A fitted model's guesses for possibly hypothetical materials (not calculations):

Formula	Space group	System	Functional	Result
P4/nmm LaOCl(001) on Ima2 Ba2In2O5(100)	-	-	ML-r²SCAN+rVV10	interface dipole potential -0.02 eV
Mg40Zn6Ga5Cu4	C2/m, No. 12	-	ML-DFT-r2SCAN	imaginary dielectric function ε2 (interband only) at 3 eV 6.14
GaAs0.875P0.125/In0.875Ga0.125As on GaAs(001)	-	-	ML-HSE06 + spin-orbit coupling	estimated Eg(second layer) 0.399 eV
BaCaMgN2	I4mm, No. 107	-	ML-r²SCAN + spin-orbit coupling	hole-band spin splitting 0.22 meV
SrH2PtO4	Fdd2, No. 43	-	ML-r²SCAN + spin-orbit coupling	bandgap (r2SCAN, SOC included) 2.03 eV
(102)-oriented LaYTiO5 surface	Pnma, No. 62	from the bulk band edges	ML-DFT-HSE06	EA 1.89 eV
Tl2NiGeO6	P21/c, No. 14	-	ML-r²SCAN+U shifted to the HSE06 gap	lowest photon energy with direct absorption coefficient α_dir ≥ 10 μm⁻¹ 2.94 eV
GdFe3Al9	C2/m	-	ML-DFT-r2SCAN	bulk modulus B 110 GPa
Mg10MnZnO2	P-1, No. 2	-	ML-DFT-r2SCAN	imaginary dielectric function ε2 (interband only) at 1 eV 46.5
CsRaNaCaBi2Ir6	P4mm, No. 99	-	ML-r²SCAN+rVV10	imaginary dielectric function ε2 (interband only) at 1.5 eV 18.8
TmBPHPbO6	P3m1, No. 156	-	ML-DFT-r2SCAN	valence-band separation Ev1 − Ev2 0.127 eV
Sr2CaAl4Ga2O12	Fd-3m, No. 227	-	ML-DFT-r2SCAN	estimated smallest direct band-gap energy Eg,dir 4.27 eV